Within ML-HSE06 with spin–orbit coupling, GaAs0.5625Sb0.4375/MgS on InP(110) (remark: this method failed a lab check) is found to have a valence band lineup (GaAs0.5625Sb0.4375 measured from MgS) of 2.5 eV.

the interface of In0.25Ga0.75As0.75Sb0.25 with AlAs0.3125P0.375Sb0.3125, (001) orientation, at the in-plane lattice constant of GaSb was studied in ML-HSE06 with spin–orbit coupling (remark: this method failed a lab check), where its valence band lineup (In0.25Ga0.75As0.75Sb0.25 measured from AlAs0.3125P0.375Sb0.3125) equals 0.4 eV.

Within ML-HSE06 with spin–orbit coupling, the interface of In0.5Ga0.5As0.3125P0.6875 with In0.125Al0.875As0.3125P0.6875, (110) orientation, at the in-plane lattice constant of InP (remark: this method failed a lab check) is found to have a valence band lineup (In0.5Ga0.5As0.3125P0.6875 measured from In0.125Al0.875As0.3125P0.6875) of 0.3 eV.

Within ML-HSE06 with spin–orbit coupling, the interface of In0.4375Ga0.5625As0.1875P0.8125 with InAs0.125P0.875, (001) orientation, at the in-plane lattice constant of In0.4375Ga0.5625As (remark: this method failed a lab check) is found to have a valence band lineup (In0.4375Ga0.5625As0.1875P0.8125 measured from InAs0.125P0.875) of 0.1 eV.

the interface of GaAs0.75Sb0.25 with GaAs0.5625Sb0.4375, (001) orientation, at the in-plane lattice constant of In0.375Al0.625As was studied in ML-HSE06 with spin–orbit coupling (remark: this method failed a lab check), where its valence band lineup (GaAs0.75Sb0.25 measured from GaAs0.5625Sb0.4375) equals -0.1 eV.

the interface of In0.25Al0.75As0.5P0.5 with GaAs0.625Sb0.375, (001) orientation, at the in-plane lattice constant of InP was studied in ML-HSE06 with spin–orbit coupling (remark: this method failed a lab check), where its valence band lineup (In0.25Al0.75As0.5P0.5 measured from GaAs0.625Sb0.375) equals -0.8 eV.

AlP0.25Sb0.75/In0.6875Ga0.3125As on InAs(001) was studied in ML-HSE06 with spin–orbit coupling (remark: this method failed a lab check), where its valence band lineup (AlP0.25Sb0.75 measured from In0.6875Ga0.3125As) equals 0.0 eV.

the interface of In0.3125Ga0.6875As0.5625Sb0.4375 with In0.1875Al0.5Ga0.3125As0.25Sb0.75, (001) orientation, at the in-plane lattice constant of InP was studied in ML-HSE06 with spin–orbit coupling (remark: this method failed a lab check), where its valence band lineup (In0.3125Ga0.6875As0.5625Sb0.4375 measured from In0.1875Al0.5Ga0.3125As0.25Sb0.75) equals 0.0 eV.

the interface of Zn0.8125Mg0.1875Se with In0.5Ga0.5As, (110) orientation, at the in-plane lattice constant of GaAs was studied in ML-HSE06 with spin–orbit coupling (remark: this method failed a lab check), where its valence band lineup (Zn0.8125Mg0.1875Se measured from In0.5Ga0.5As) equals -1.3 eV.

Within ML-HSE06 with spin–orbit coupling, Al0.5625Ga0.4375P0.6875Sb0.3125/Al0.25Ga0.75As0.4375P0.5Sb0.0625 on GaAs(110) (remark: this method failed a lab check) is found to have a valence band lineup (Al0.5625Ga0.4375P0.6875Sb0.3125 measured from Al0.25Ga0.75As0.4375P0.5Sb0.0625) of 0.1 eV.

Within ML-HSE06 with spin–orbit coupling, AlAs0.4375P0.5625/Al0.75Ga0.25As0.875P0.125 on AlAs0.75Sb0.25(001) (remark: this method failed a lab check) is found to have a valence band lineup (AlAs0.4375P0.5625 measured from Al0.75Ga0.25As0.875P0.125) of -0.3 eV.

the interface of InAs with Al0.25Ga0.75Sb, (110) orientation, at the in-plane lattice constant of InP was studied in ML-HSE06 with spin–orbit coupling (remark: this method failed a lab check), where its valence band lineup (InAs measured from Al0.25Ga0.75Sb) equals -0.6 eV.

Within ML-HSE06 with spin–orbit coupling, the interface of In0.125Ga0.875As with GaSb, (110) orientation, at the in-plane lattice constant of InP (remark: this method failed a lab check) is found to have a valence band lineup (In0.125Ga0.875As measured from GaSb) of -0.8 eV.

the interface of GaAs0.75Sb0.25 with In0.25Al0.5625Ga0.1875As, (001) orientation, at the in-plane lattice constant of InP was studied in ML-HSE06 with spin–orbit coupling (remark: this method failed a lab check), where its valence band lineup (GaAs0.75Sb0.25 measured from In0.25Al0.5625Ga0.1875As) equals 0.5 eV.

the interface of In0.3125Al0.6875P0.5Sb0.5 with Al0.0625Ga0.9375Sb, (110) orientation, at the in-plane lattice constant of InP was studied in ML-HSE06 with spin–orbit coupling (remark: this method failed a lab check), where its valence band lineup (In0.3125Al0.6875P0.5Sb0.5 measured from Al0.0625Ga0.9375Sb) equals -0.9 eV.

Within ML-HSE06 with spin–orbit coupling, the interface of Ge with In0.6875Ga0.3125As0.1875P0.8125, (110) orientation, at the in-plane lattice constant of GaAs (remark: this method failed a lab check) is found to have a valence band lineup (Ge measured from In0.6875Ga0.3125As0.1875P0.8125) of 0.7 eV.

Within ML-HSE06 with spin–orbit coupling, the interface of Si0.125Ge0.875 with Si0.46875Ge0.53125, (110) orientation, at the in-plane lattice constant of AlP (remark: this method failed a lab check) is found to have a valence band lineup (Si0.125Ge0.875 measured from Si0.46875Ge0.53125) of 0.4 eV.

the interface of Al0.25Ga0.75Sb with Hg0.3125Mg0.6875Se, (001) orientation, at the in-plane lattice constant of GaSb was studied in ML-HSE06 with spin–orbit coupling (remark: this method failed a lab check), where its valence band lineup (Al0.25Ga0.75Sb measured from Hg0.3125Mg0.6875Se) equals 1.5 eV.

In0.375Al0.25Ga0.375Sb/ZnTe on InP0.5625Sb0.4375(110) was studied in ML-HSE06 with spin–orbit coupling (remark: this method failed a lab check), where its valence band lineup (In0.375Al0.25Ga0.375Sb measured from ZnTe) equals 0.8 eV.

Within ML-HSE06 with spin–orbit coupling, the interface of InSb with AlAs0.75Sb0.25, (001) orientation, at the in-plane lattice constant of InP (remark: this method failed a lab check) is found to have a valence band lineup (InSb measured from AlAs0.75Sb0.25) of 1.3 eV.

Within ML-HSE06 with spin–orbit coupling, In0.125Ga0.875As/MgS on GaAs(001) (remark: this method failed a lab check) is found to have a valence band lineup (In0.125Ga0.875As measured from MgS) of 2.5 eV.

Within ML-HSE06 with spin–orbit coupling, the interface of In0.5625Ga0.4375As with In0.125Al0.375Ga0.5As, (001) orientation, at the in-plane lattice constant of In0.625Al0.375As (remark: this method failed a lab check) is found to have a valence band lineup (In0.5625Ga0.4375As measured from In0.125Al0.375Ga0.5As) of 0.0 eV.

Within ML-HSE06 with spin–orbit coupling, the interface of InP with Al0.6875Ga0.3125As0.8125Sb0.1875, (001) orientation, at the in-plane lattice constant of InP (remark: this method failed a lab check) is found to have a valence band lineup (InP measured from Al0.6875Ga0.3125As0.8125Sb0.1875) of -0.4 eV.

Within ML-HSE06 with spin–orbit coupling, the interface of In0.6875Al0.3125As0.875P0.125 with InAs0.625P0.375, (001) orientation, at the in-plane lattice constant of InP (remark: this method failed a lab check) is found to have a valence band lineup (In0.6875Al0.3125As0.875P0.125 measured from InAs0.625P0.375) of -0.1 eV.